Task: estimate the ML-r2SCAN with HSE06 band edges result for LaZn on c-BN(110) (remark: this method failed a lab check).
Answer: electron barrier 2.56 eV

Q: What does ML-hybrid DFT (HSE06) give for orthorhombic F6 Hg1 O2 P2 Pb1 (F222, orthorhombic)?
A: The predicted band gap is 4.96 eV.

Task: estimate the ML-r2SCAN with hybrid band edges result for the amorphous Hf<sub>0.9</sub>Si<sub>0.1</sub>O<sub>2</sub>/GaN insulator-semiconductor interface (remark: a learned potential made the glass; this method failed a lab check).
Answer: electron barrier 2.10 eV

Task: estimate the ML-r2SCAN with HSE06 band edges result for MoNi<sub>4</sub>/AlGaSb<sub>2</sub>(001) (remark: this method failed a lab check).
Answer: electron barrier 0.54 eV

Q: What does ML-DFT (r2SCAN) give for monoclinic Ag1 Cl6 Np1 (C2/m, monoclinic)?
A: The predicted band gap is 0.41 eV.

Q: What does ML-hybrid DFT (HSE06) give for monoclinic Ir2 O2 S1 (C2/c, monoclinic)?
A: The electronic permittivity is 10.6.

Q: What does ML-hybrid DFT (HSE06) give for melt-quenched amorphous Ge<sub>13</sub>Si<sub>18</sub>Se<sub>69</sub> (remark: a learned potential made the glass)?
A: The predicted gap without tail states is 2.58 eV.

Task: estimate the ML-hybrid DFT (HSE06) result for orthorhombic Ca1 Ni1 O2 (Pmmn, orthorhombic).
Answer: electronic permittivity 4.16

Q: What does ML-DFT (r2SCAN) give for orthorhombic Al3 Tm1 (Pnma, orthorhombic)?
A: The bulk modulus is 84 GPa.

Q: What does ML-r2SCAN+rVV10 give for monoclinic Pd1 S1 Si1 (P2<sub>1</sub>/c, monoclinic)?
A: The energy of formation is -0.57 eV per atom.

Q: What does ML-DFT (r2SCAN) give for ZrTe<sub>3</sub>/6H-SiC(0001)?
A: The interface energy is 1.47 J/m².

Task: estimate the ML-DFT (r2SCAN) result for hexagonal Eu2 Pt2 Sn3 Zn3 (P6/mmm, hexagonal).
Answer: resistivity at 300 K 34.0 μΩ cm

Q: What does ML-DFT (r2SCAN) give for triclinic Cr1 Mn1 Te4 (P-1, triclinic)?
A: The resistivity at 300 K is 115 μΩ cm.

Task: estimate the ML-DFT (r2SCAN) result for NdAlO<sub>3</sub> perovskite (R-3c, rhombohedral) (temperature: 300).
Answer: mean lattice thermal conductivity with one isotope of each element at 300 K by the Boltzmann equation in r2SCAN 7.9 W/(m K)

Q: What does ML-r2SCAN+rVV10 with HSE06 band edges give for a 3C-Ag(111) contact to hexagonal GaN(11-20), coincidence cell 2 (remark: this method failed a lab check)?
A: The electron barrier is 1.12 eV.

Task: estimate the ML-r2SCAN+U+rVV10 result for KTlCoBr4 (P21/m).
Answer: mean electron mass 21.3 electron masses

Task: estimate the ML-r2SCAN+rVV10 result for P-6m2 WC(11-20) on Fddd TiGe2(010) (remark: this method failed a lab check).
Answer: work of separation 3.26 J/m²

Task: estimate the ML-r2SCAN+rVV10 result for amorphous Ge51Si38Ca11 oxide (remark: a learned potential made the glass).
Answer: formation energy -2.35 eV/atom

Task: estimate the ML-DFT (r2SCAN) result for tetragonal Ca5 H6 Y2 (I4/mmm, tetragonal).
Answer: bulk modulus 37.9 GPa

Q: What does ML-DFT (r2SCAN) give for the (1 0 4) surface plane of triclinic B2 Be2 F4 H3 N3 (P-1, triclinic)?
A: The ionization potential is 6.66 eV.

Q: What does ML-r2SCAN+rVV10 give for the (102) surface of VGaCoSeO3 (P21)?
A: The ionization potential is 4.92 eV.

Q: What does ML-DFT (r2SCAN) give for monoclinic Er3 Pd1 Sn3 (C2/m, monoclinic)?
A: The plasma frequency is 2.52 eV.

Q: What does ML-DFT (r2SCAN) give for Na3AlRu2Si2O12 (I41/acd)?
A: The shear modulus is 74 GPa.

Task: estimate the ML-DFT (r2SCAN) result for the (2 1 1) surface plane of orthorhombic Al2 Ca5 Ge2 N8 (Pbcn, orthorhombic).
Answer: surface energy 1.48 J/m²